All values below are estimates from a machine-learned model of what the named method would give, not calculations or measurements. Some random noise has been added.

If estimated DFT-HSE06 is used for a complex of Pd replacing W and P replacing Se in 2H-Se2W, the resulting pairing energy for neutral defects (positive if bound) is 0.7 eV.
When the V_W defect paired with the Sr_W substitutional defect at nearest-neighbour distance in monolayer WSe2 (remark: all defects neutral) is treated with estimated DFT-HSE06, the pair binding energy is 1.1 eV.
The short answer is that the estimated DFT-HSE06 pair binding energy (energy cost of separating the pair) for neutral pair from neutral constituents for a complex of a Fe atom occupying a Zn lattice site and a Li atom occupying a Zn lattice site (FeZn–LiZn) in B4 ZnO is about 3.1 eV.
Estimated DFT-HSE06 puts the binding energy of the complex for neutral defects (> 0 is attractive) for the Li$_{\mathrm{Sn}}$–Ta$_{\mathrm{i}}$ center in α-tin monoxide at 1.25 eV.
The estimated DFT-HSE06 result for the binding energy of the complex for neutral defects (positive if bound) of the Bi_N–Li_Ga pair in GaN is about 3.58 eV.
According to estimated DFT-HSE06, the binding energy (positive if they attract) (between neutral defects) for a defect pair of a Cl interstitial defect and a F interstitial defect (Cl_i–F_i) in fluorite CeO2 equals 1.0 eV.
Based on estimated DFT-HSE06, the binding energy of the complex (positive if bound) for neutral pair from neutral constituents for a defect pair of an In-site vacancy and a Pd interstitial in bixbyite In₂O₃ is estimated at 7.5 eV.
Property: binding energy (positive if they attract) (between neutral defects); system: the sulfur–gold complex (S_O–Au_i) in beta-Ga2O3; estimated DFT-HSE06 value: -0.3 eV.
In the case of a Bi–Ba defect pair (Bi_O–Ba_Ti) in rutile titania (P42/mnm), the E_bind (isolated defects minus complex) for neutral pair from neutral constituents from estimated DFT-HSE06 is about 4.8 eV.
The estimated DFT-HSE06 E_bind (energy released on pairing) for neutral pair from neutral constituents for interstitial Al paired with interstitial Mo in 2H-WS₂ is about 1.7 eV.
Here the binding energy (positive if they attract) (between neutral defects) for a Si atom occupying an In lattice site neighboring an In monovacancy in InGaZnO₄ (P2/m, no. 10, an ordered alloy) is given by estimated DFT-HSE06 as about 2.75 eV.
Method: estimated DFT-HSE06; property: binding energy of the complex (energy released on pairing) for neutral defects; structure: the Sc-Cu pair (Sc(Ti)–Cu(i)) in anatase TiO2; value: about 3.1 eV.
Estimated DFT-HSE06 | a defect pair of a substitutional Sc impurity at the N site and a substitutional Ge impurity at the N site in Si2N2O (Cmc21) | binding energy Eb (neutral pair from neutral constituents, energy cost of separating the pair) | 2.0 eV
Question: For a defect pair of a Li interstitial defect and a Br-for-C substitution in zinc-blende carborundum, what is the binding energy of the complex (neutral pair from neutral constituents, isolated defects minus complex) in estimated DFT-HSE06? Answer: about 0.35 eV.
